Estimated by a model fitted to DFT

{"formula": "monoclinic HfO2", "sg": "P21/c", "case": "Te on O's site next to interstitial Na", "xc": "estimated DFT-HSE06", "binding energy E_b (energy released on pairing) for neutral pair from neutral constituents [eV]": 0.48}
{"formula": "wurtzite GaN", "case": "Ga–Fe defect pair (Ga_i–Fe_Ga)", "xc": "surrogate DFT-HSE06", "binding energy E_b (energy released on pairing) for neutral pair from neutral constituents [eV]": 2.39}